At the ML-r2SCAN level, largely disordered BaPt on amorphous ZrO2 (remark: a learned potential made the glass) shows a unrelaxed work of separation of 2.7 J/m².
According to ML-r2SCAN, the crystalline ScTcN2–a-HfO2 interface (remark: a learned potential made the glass) has a unrelaxed work of separation of 2.4 J/m².
At the ML-r2SCAN level, the Zr3Pd–a-HfO2 interface (remark: a learned potential made the glass) shows a unrelaxed work of separation of 3.5 J/m².
According to ML-r2SCAN, the Zn3Os–a-HfO2 interface, interfacial oxygen 2 nm⁻² (remark: a learned potential made the glass) has a unrelaxed work of separation of 2.1 J/m².
According to ML-r2SCAN, the CoTi–a-SiO2 interface (remark: a learned potential made the glass) has a unrelaxed work of separation of 2.3 J/m².
According to ML-r2SCAN, the Ba3Re–a-Al2O3 interface (remark: a learned potential made the glass) has a unrelaxed work of separation of 2.3 J/m².
According to ML-r2SCAN, the Rh3Ti–a-HfO2 interface (remark: a learned potential made the glass) has a unrelaxed work of separation of 2.3 J/m².
According to ML-r2SCAN, the CoGa–a-ZrO2 interface (remark: a learned potential made the glass) has a unrelaxed work of separation of 1.0 J/m².